Estimated by a model fitted to DFT

When Cmcm Zr3AlN(021) on Pm-3m TbMg(100) is calculated with ML-r2SCAN+rVV10, the W_sep is 2.74 J/m^2. We ran ML-r2SCAN+rVV10 on P42/mnm TaO2(101) on P6/mmm YCo5(10-10) and found that its W_sep is 2.7 J/m^2. We ran ML-r2SCAN+rVV10 on the scandium(0001)/N-terminated molybdenum mononitride (11−20) interface (remark: this method has passed no lab check, and failed one on pairs that react) and found that its W_sep is 5.61 J/m^2. We ran ML-r2SCAN+rVV10 on P63/mmc C(0001) on I4/m Hf5Te4(110) and found that its W_sep is 0.41 J/m^2. We ran ML-r2SCAN+rVV10 on Pm-3m NbIr3(100) on Pm-3m HoHg(100) and found that its W_sep is 4.43 J/m^2. When the orthorhombic TaNi3(001)/body-centered cubic lithium(110) interface is calculated with ML-r2SCAN+rVV10, the W_sep is 2.38 J/m^2. We ran ML-r2SCAN+rVV10 on the face-centered cubic silver(100)/α-Al(100) interface and found that its W_sep is 2.4 J/m^2. We ran ML-r2SCAN+rVV10 on the cubic iron(100)/cubic strontium selenide (100) interface (remark: this method failed a lab check: work of separation) and found that its W_sep is 0.84 J/m^2. We ran ML-r2SCAN+rVV10 on the tetragonal niobium arsenide (001)/titanium disilicide (010) [Cmcm] interface and found that its W_sep is 5.56 J/m^2. When the α-Al(111)/trigonal zirconium diselenide (0001) interface is calculated with ML-r2SCAN+rVV10 (remark: this method failed a lab check: work of separation), the W_sep is 0.55 J/m^2. We ran ML-r2SCAN+rVV10 on Ibam Na3AgO2(001) on P4/nmm WO3(001) and found that its W_sep is 0.69 J/m^2. When the cubic hafnium oxide (111)/zircon gadolinium vanadate (100) interface is calculated with ML-r2SCAN+rVV10, the W_sep is 1.46 J/m^2.